Output of a DFT surrogate for known or invented materials

crystal & symmetry & system & theory & remark & result \\
\hline
Ni20GaGe2B6 & Fm-3m & - & ML-r2SCAN & - & bulk modulus 239 GPa \\
SrO2As2 & I4/mmm & (105) surface & ML-r2SCAN+rVV10 & - & work function φ 3.7 eV \\
CaCuZn6 & P4/mmm & - & ML-r2SCAN & - & bulk modulus 74 GPa \\
Ti2Fe3Sb2 & R3m & - & ML-r2SCAN, quasi-harmonic to first order & - & r2SCAN-calculated average linear thermal expansivity at room temperature 9 ×10⁻⁶ K⁻¹ \\
silicon phosphorus tantalum oxide glass (Si0.71P0.16Ta0.13O2.145) & - & - & ML-r2SCAN & a learned potential made the glass & static dielectric constant 5.0 \\
Si/In0.0625Al0.5625Ga0.375As0.375Sb0.625 heterostructure, coherently strained to (001)-oriented InP & - & - & ML-HSE06 with spin–orbit coupling & this method failed a lab check & ΔE_v (first layer relative to the second layer) -0.2 eV \\
Ag3SiTe4(101) slab & I-42m & - & ML-r2SCAN & - & work function φ 5.2 eV \\
zircon-type ytterbium vanadate & - & - & ML-r2SCAN & without LO-TO splitting & highest-frequency Γ mode without LO–TO splitting 915 cm⁻¹ \\